a-Al₀.₅₄Si₀.₂₈Na₀.₁₈Ox
functional: ML-r2SCAN+rVV10
remark: a learned potential made the glass
density: 2.63 g/cm³

a-Si₀.₇₄Mg₀.₁₅Al₀.₁₁Ox
functional: ML-r2SCAN+rVV10
remark: a learned potential made the glass
density: 2.41 g/cm³

a-Ta₀.₆₈Si₀.₁₅Al₀.₀₉Ti₀.₀₈Ox
functional: ML-r2SCAN+rVV10
remark: a learned potential made the glass
density: 6.19 g/cm³

amorphous Ge44Se27Ta29
functional: ML-r2SCAN+rVV10
remark: a learned potential made the glass
density: 8.23 g/cm³

Mo–Zr–Nb metallic glass (83 at.% Mo, 12 at.% Zr and 5 at.% Nb)
functional: ML-r2SCAN
remark: a learned potential made the glass
density: 9.33 g/cm³

a-Ga–Sb (53 at.% Ga and 47 at.% Sb)
functional: ML-r2SCAN+rVV10
remark: a learned potential made the glass
density: 5.79 g/cm³

a-Ta₀.₆La₀.₃Si₀.₁Ox
functional: ML-r2SCAN+rVV10
remark: a learned potential made the glass
density: 6.94 g/cm³

amorphous Te90Zr10 oxide
functional: ML-r2SCAN+rVV10
remark: a learned potential made the glass
density: 5.50 g/cm³

a-NbBiOx (Nb:Bi = 84:16)
functional: ML-r2SCAN+rVV10
remark: a learned potential made the glass
density: 4.87 g/cm³

amorphous P26Se74
functional: ML-r2SCAN+rVV10
remark: a learned potential made the glass
density: 3.83 g/cm³

amorphous Sn70In20Hf10 oxide
functional: ML-r2SCAN+rVV10
remark: a learned potential made the glass
density: 6.94 g/cm³

Co–Fe–Hf–P metallic glass (32 at.% Co, 22 at.% Fe, 12 at.% Hf and 34 at.% P)
functional: ML-r2SCAN
remark: a learned potential made the glass
density: 8.44 g/cm³